manganese uranium oxide Mn3UO6 (P42/ncm, #138) by ML-r2SCAN+U => me* 10 mₑ
YbF3 (P4/mbm) by ML-DFT-r2SCAN (remark: without LO-TO splitting) => maximum zone-center phonon frequency (no LO-TO splitting) 494 cm-1
Ba3V2S7 (P63), Ti on V's site by an ML model of the study of a defect (r2SCAN+rVV10, against HSE06's band edges, with one trapped carrier's self-interaction removed) (remark: further charges may be stable) => ΔEf of the defect at midgap under optimal growth conditions for its formation 0.4 eV
amorphous Si60Zr40 oxynitride with 82% N by ML-r2SCAN with HSE06's shift (remark: a learned potential made the glass; this method failed a lab check) => estimated E_Tauc 3.3 eV
cubic LaPd3(100) on top of cubic La2O3(110) by ML-r2SCAN+rVV10 (remark: this method failed a lab check) => ideal work of separation (W_sep) 1.7 J m⁻²
KNbO3/PbZr0.25Ti0.75O3 on KTaO3(001) by an ML model of a dielectric-dependent hybrid + SOC (remark: this method failed a lab check) => valence band offset of KNbO3 with respect to PbZr0.25Ti0.75O3 -0.9 eV
F-43m TiCoSb(100) on Pna21 BiInO3(110) by ML-r2SCAN+rVV10 (remark: this method failed a lab check) => ideal work of separation (W_sep) 2.1 J m⁻²
AgCd2InS4 (Pmn21), (110) surface, from the bulk band edges by ML-DFT-r2SCAN => VBM depth below vacuum 6.0 eV